Machine-learning estimates, not calculations

anatase titanium(IV) oxide [I41/amd], F_i diffusion, +1 charge state by estimated r2SCAN meta-GGA -> migration barrier 1.51 eV
β-trisilicon tetranitride [P63/m], Te_i diffusion, +2 charge state by ML-estimated HSE06 hybrid DFT -> migration barrier 0.28 eV
rock-salt magnesium monoxide [Fm-3m], Ga_i diffusion, -1 charge state by estimated r2SCAN meta-GGA -> migration barrier 0.81 eV
zinc-blende gallium monoarsenide [F-43m], Sc_i diffusion, +3 charge state by estimated r2SCAN meta-GGA -> migration barrier 1.48 eV
YF3 [Pnma], N migration by the interstitial mechanism, orthorhombic, charge -1 by ML-r2SCAN meta-GGA -> migration barrier 0.89 eV
zinc-blende ZnS [F-43m], migration of the Ta_Zn–V_Zn pair, -2 charge state by ML-estimated HSE06 hybrid DFT -> migration barrier 1.63 eV
4H-carborundum [P63mc], migration of the Zn_Si–V_Si pair, +2 charge state by surrogate r2SCAN meta-GGA -> migration barrier 4.37 eV
rhombohedral lithium metatantalate [R3c], Zr_i diffusion, +2 charge state by ML-predicted HSE06 hybrid DFT -> migration barrier 2.02 eV